Task: estimate the ML-r2SCAN result for Ga3GeCN3 (Pmn21).
Answer: εs 10

Q: What does ML-r2SCAN+rVV10 with HSE06 band edges give for an orthorhombic PtGe(001) contact on ferroelectric orthorhombic HfO2(110) (remark: this method failed a lab check)?
A: The ΦBn is 2.3 eV.

Task: estimate the ML-r2SCAN result for La2Cu3Ga5 (P4mm).
Answer: ρ(300 K) 23 μΩ·cm

Task: estimate the ML-r2SCAN+rVV10 result for amorphous In68Si28W4 oxide (remark: a learned potential made the glass).
Answer: density 5.7 g/cm^3

Task: estimate the ML-r2SCAN result for Sn at infinite dilution in fcc Pd.
Answer: solution energy relative to the elemental solute -2.0 eV

Q: What does ML-r2SCAN+rVV10 give for the (01-15) face of Sc4SnS2 (R-3m)?
A: The work function φ is 3.5 eV.

Task: estimate the ML-PBEsol result for WMn3 (P4/mmm).
Answer: estimated band-gap energy 0.0 eV

Task: estimate the ML-r2SCAN result for amorphous aluminum magnesium silicon oxide (Al0.52Mg0.27Si0.21O1.47) (remark: a learned potential made the glass).
Answer: ΔEf -3.0 eV per atom

Q: What does ML-r2SCAN give for a neutral Ag vacancy in K5AgP2 (R-3m) (Ag-rich)?
A: The ΔEf is 1.5 eV.

Task: estimate the ML-HSEsol result for Cs7K3Ta2Nb3Ag5S20 (C2/c).
Answer: formation enthalpy -1.1 eV per atom

Task: estimate the ML-r2SCAN result for the (001) surface of La2CrO6 (C2/c) (from the bulk band edges).
Answer: valence band maximum below the vacuum level 5.7 eV

Task: estimate the ML-r2SCAN+U result for MgMn3O4 (P-43m).
Answer: formation enthalpy -2.2 eV per atom

Task: estimate the ML-r2SCAN+rVV10 result for Si at infinite dilution in C (P63/mmc).
Answer: solution energy relative to the elemental solute 4.6 eV

Q: What does ML-r2SCAN give for Sc2Pd3C4 (I4/m)?
A: The G-modulus is 62 GPa.

Task: estimate the ML-r2SCAN+rVV10 with HSE06 band edges result for a film of cubic Ar(100) on hexagonal LiO(11-20).
Answer: valence band lineup (Ar measured from LiO) -5.0 eV

Task: estimate the ML-r2SCAN+rVV10 result for F-43m LiAlGe(110) on I-42d CuGaSe2(101) (remark: this method failed a lab check).
Answer: ideal work of separation (W_sep) 1.0 J/m2

Task: estimate the ML-r2SCAN+rVV10 with HSE06 band edges result for a film of Pd(111) on NaCl(001).
Answer: ΦBn 3.2 eV

Q: What does ML-r2SCAN give for Sc3V (Pnma)?
A: The ħω_p is 1.3 eV.

Q: What does ML-HSE06 give for NaAl2O2(PO4) (C2/c)?
A: The estimated band-gap energy is 6.5 eV.

Q: What does ML-r2SCAN with HSE06's shift give for amorphous zirconium scandium tantalum magnesium oxide (Zr0.59Sc0.22Ta0.14Mg0.05O1.91) (remark: a learned potential made the glass; this method failed a lab check)?
A: The estimated E_Tauc is 5.0 eV.

Task: estimate the ML-r2SCAN result for Mn at infinite dilution in Zr (P63/mmc).
Answer: solution energy relative to the elemental solute 0.4 eV

Q: What does ML-r2SCAN+rVV10 give for a bilayer of InOCl (remark: this method failed a lab check)?
A: The work of adhesion (Wad) is 0.21 J/m2.

Q: What does ML-r2SCAN give for the Mn impurity in Ag at T = 900 K?
A: The free energy of grain boundary segregation is 0.0 eV.

Q: What does ML-r2SCAN give for the (01-11) face of Sc3Ge2 (P-3m1)?
A: The work function φ is 3.6 eV.